Properties predicted by machine learning for materials that may not exist (not calculations).

ML-r2SCAN gives a dilute Co dopant in bcc molybdenum a dissolution energy from the elemental solute of 0.9 eV.

ML-r2SCAN predicts that Ni2Pd3Ag in P-3m1 has an E_form of 0.0 eV/atom.

an ML model of a dielectric-dependent hybrid with spin–orbit coupling predicts that the NaNbO3/LaAlO3 heterojunction, strained to PbGeO3 (001) (remark: this method failed a lab check) has a conduction band discontinuity ΔEc (positive if higher in the second layer) of 2.2 eV.

ML-r2SCAN+rVV10 with HSE06 band edges gives C2/c BiVO4(010) on Fddd Ag2SO4(001), fit 2 a valence band discontinuity ΔEv (positive if higher in the film) of -0.6 eV.